* AgRhGeS4 [Imma, no. 74], Sb_S, defect formation energy minimized over growth conditions: ML-r2SCAN+rVV10 with HSE06 band edges (remark: further charges may be stable) defect formation energy at mid-gap 1.8 eV
* cubic In2Ge2O7, Al_Ge, defect formation energy minimized over growth conditions: ML-r2SCAN with HSE06 band edges (remark: further charges may be stable) defect formation energy at mid-gap 1.2 eV